Machine-learning estimates for known or invented materials:

With ML-r²SCAN, we obtain for monoclinic Li3MgPtNb3W4O24 in P2 (remark: without LO-TO splitting) a highest phonon wavenumber at q = 0 (without LO–TO splitting) of 943 cm^-1.
With ML-r²SCAN, we obtain for rhombohedral Ag3Mn3VS8 in R-3m (remark: without LO-TO splitting) a highest phonon wavenumber at q = 0 (without LO–TO splitting) of 313 cm^-1.
With ML-r²SCAN, we obtain for orthorhombic CaAlGaO4 in Cccm a r2SCAN high-frequency relative permittivity of 3.0.
With ML-r2SCAN+rVV10, we obtain for non-crystalline silicon aluminum oxynitride (Si0.85Al0.15O0.508N0.944) (remark: a learned potential made the glass) a per-atom formation energy of -1.7 eV/atom.
Calculations on the orthorhombic TiSi(210)/cubic HoTe(100) interface with ML-r2SCAN+rVV10 (remark: this method failed a lab check) yield a work of separation W_sep of 1.4 J m⁻².
Calculations on amorphous Ge42Si8P9S41 with ML-r2SCAN+rVV10 (remark: a learned potential made the glass) yield an elastic modulus of 38 GPa.
Calculations on the (110) surface of tetragonal SrZrO2Te in P4mm with ML-r²SCAN yield a valence band maximum below the vacuum level of 5.0 eV.
Calculations on the Lu3Mo/a-ZrO2 interface with ML-r²SCAN (remark: a learned potential made the glass) yield an unrelaxed W_sep of 4.4 J m⁻².